Machine-learning estimates, not calculations

C1 Si1 [P6_3mc], Ta_i migration, 4H, doubly positive by surrogate r2SCAN => migration barrier 2.17 eV